ML estimates for real and hypothetical materials:

Crystal  Theory  Remark  Density [g/cm³]
Ge53Sb4Te43 glass  ML-r2SCAN+rVV10  a learned potential made the glass  5.52
80SiO2-6.1La2O3-5P2O5-8.9CaO glass (mol%)  ML-r2SCAN+rVV10  a learned potential made the glass  2.85
glassy Fe81La6Hf13  ML-r2SCAN  a learned potential made the glass  8.74
amorphous Zr66Si27Hf7 oxide  ML-r2SCAN+rVV10  a learned potential made the glass  4.91
70.7ZrO2-20.7HfO2-8.7La2O3 glass (mol%)  ML-r2SCAN+rVV10  a learned potential made the glass  6.37
amorphous Ge27Te53Sn20  ML-r2SCAN+rVV10  a learned potential made the glass  5.76
77ZrO2-18HfO2-5SiO2 glass (mol%)  ML-r2SCAN+rVV10  a learned potential made the glass  6.10
Si0.65Al0.35O1.305N0.347 glass  ML-r2SCAN+rVV10  a learned potential made the glass  2.68
amorphous Ga57Si26Nb17 oxide  ML-r2SCAN+rVV10  a learned potential made the glass  4.06
As41Sb21Se38 glass  ML-r2SCAN+rVV10  a learned potential made the glass  4.98
Ge41Si16Se43 glass  ML-r2SCAN+rVV10  a learned potential made the glass  4.33
Y0.44Mg0.39Ba0.17O0.536N0.456 glass  ML-r2SCAN+rVV10  a learned potential made the glass  4.51
65MgO-35ZrO2 glass (mol%)  ML-r2SCAN+rVV10  a learned potential made the glass  4.11
amorphous Ti77Ca19Lu4 oxide  ML-r2SCAN+rVV10  a learned potential made the glass  4.00
As56Se44 glass  ML-r2SCAN+rVV10  a learned potential made the glass  4.48
amorphous Co42Mg41Ta17  ML-r2SCAN  a learned potential made the glass  6.74
23.2In2O3-39.4ZnO-17.6Ga2O3-19.7SnO2 glass (mol%)  ML-r2SCAN+rVV10  a learned potential made the glass  6.17
Ge41Se31Te28 glass  ML-r2SCAN+rVV10  a learned potential made the glass  4.97
67Y2O3-19Bi2O3-14In2O3 glass (mol%)  ML-r2SCAN+rVV10  a learned potential made the glass  6.12
68.4ZrO2-17.1Ta2O5-14.5Na2O glass (mol%)  ML-r2SCAN+rVV10  a learned potential made the glass  5.85
89.6SnO2-4.2In2O3-6.2SiO2 glass (mol%)  ML-r2SCAN+rVV10  a learned potential made the glass  6.35
Hf62Al7Te19Se12 glass  ML-r2SCAN+rVV10  a learned potential made the glass  11.13
amorphous Al95Si5 oxide  ML-r2SCAN+rVV10  a learned potential made the glass  3.14
53.5HfO2-39.6ZrO2-7La2O3 glass (mol%)  ML-r2SCAN+rVV10  a learned potential made the glass  7.55
As22Sn4Te74 glass  ML-r2SCAN+rVV10  a learned potential made the glass  5.61
Al0.48Mg0.43B0.09O1.137N0.099 glass  ML-r2SCAN+rVV10  a learned potential made the glass  2.93
glassy Ni49Zr28Hf23  ML-r2SCAN  a learned potential made the glass  9.69
Ge39S13As48 glass  ML-r2SCAN+rVV10  a learned potential made the glass  4.69
amorphous Ga56B21W23  ML-r2SCAN  a learned potential made the glass  9.48
55TeO2-45PbO glass (mol%)  ML-r2SCAN+rVV10  a learned potential made the glass  6.79
98SrO-2Ga2O3 glass (mol%)  ML-r2SCAN+rVV10  a learned potential made the glass  4.40
67BaO-33SiO2 glass (mol%)  ML-r2SCAN+rVV10  a learned potential made the glass  4.86